Machine-learning estimates, not calculations

## Re(0001)/Ta2Ni(110)
estimated r2SCAN+rVV10 results
work of separation: 5.6 J/m²

## P63/mmc Tc(0001) on Im-3m Ta(110)
estimated r2SCAN+rVV10 results
work of separation: 5.3 J/m²

## Mg3NF3(100)/Sc2Si2O7(010)
estimated r2SCAN+rVV10 results
work of separation: 1.5 J/m²

## Pn-3m Ag2O(100) on Pm-3m BaZrO3(100)
estimated r2SCAN+rVV10 results
work of separation: 1.6 J/m²

## Te(10-10)/NiF2(110)
estimated r2SCAN+rVV10 results
work of separation: 0.3 J/m²

## Hf5Ge3(0001)/Nd2O3(0001)
estimated r2SCAN+rVV10 results
remark: this method failed a lab check: work of separation
work of separation: 1.9 J/m²

## MoB2(01-12)/Ru2Si(100)
estimated r2SCAN+rVV10 results
work of separation: 4.8 J/m²

## Pb2O3(100)/Co3O4(110)
estimated r2SCAN+rVV10 results
work of separation: 1.4 J/m²

## NiTe2(0001)/ZrB2(10-11)
estimated r2SCAN+rVV10 results
work of separation: 1.5 J/m²

## PtCoO2(01-12)/CuInS2(101)
estimated r2SCAN+rVV10 results
remark: this method failed a lab check: work of separation
work of separation: 1.2 J/m²

## ZnSe(110)/Cu2CdSnTe4(101)
estimated r2SCAN+rVV10 results
work of separation: 0.3 J/m²

## Pm-3m TbHg(100) on Fm-3m BaSe(100)
estimated r2SCAN+rVV10 results
remark: this method failed a lab check: work of separation
work of separation: 0.9 J/m²